ML estimates for real and hypothetical materials.

ML-r²SCAN+rVV10 with HSE06 band edges run on RhTe2/1L GaTe (remark: this method failed a lab check) finished: φBn = 1.1 eV
ML-r²SCAN+rVV10 run on Ga-B-Ti-O-N glass (cation ratio Ga:B:Ti = 64:19:17, N/(N+O) = 0.05) (remark: a learned potential made the glass) finished: per-atom formation energy = -2.3 eV per atom
ML-HSE06 hybrid DFT run on IrPtBr7 [I-4m2] finished: ion-clamped dielectric constant = 5.4
ML-r²SCAN+rVV10 with HSE06 band edges run on Pm-3m TmTl(110) on P42/mnm GeO2(110), fit 2 (remark: this method failed a lab check; 4f levels left out) finished: φBn = 0.1 eV
ML-r2SCAN meta-GGA run on Mn2ScC2 [Fddd] finished: estimated E_gap = 0.0 eV
ML-r²SCAN+rVV10 with HSE06 band edges run on Fe(110)/rhombohedral perovskite-type LaAlO3(11−20) finished: φBn = 1.4 eV
ML-r2SCAN meta-GGA run on As2TeSe2 [R3m], (11-20) surface finished: ionisation energy = 5.2 eV
an ML model of the study of a defect (r²SCAN+rVV10, against HSE06's band edges) run on AlCdAsSe [R3m], substitutional In on the Cd site (In_Cd) (remark: further charges may be stable) finished: mid-gap defect formation energy in the most favourable chemical-potential limit = 0.0 eV
ML-r2SCAN meta-GGA run on PtNiS2 [Pmmm] finished: estimated E_gap = 0.0 eV
ML-HSE06 hybrid DFT run on C12H8Ta2O6U [Cc] finished: estimated E_gap = 3.1 eV
ML-r²SCAN+rVV10 run on Zr4CuAs [P4/mcc], (100) surface finished: γ_surf = 2.0 J/m^2
ML-r2SCAN meta-GGA run on Ag3Mg5 [I4/mmm] finished: E_form = -0.2 eV per atom